KNiSbP₂O₈ in P2₁/c, No. 14 was studied in ML-r2SCAN+U, where its hole mass equals 9.2 m_e.
Within ML-r2SCAN, InLaBi₂O₆ in R3̄, No. 148 is found to have a hole mass of 3.16 m_e.
Within ML-r2SCAN+rVV10, SnNaBr₃ in Cmc2₁, No. 36 is found to have a hole mass of 1.32 m_e.
Within ML-r2SCAN, Sr4MnSb6Te14 in P21/c is found to have a hole mass of 1.04 m_e.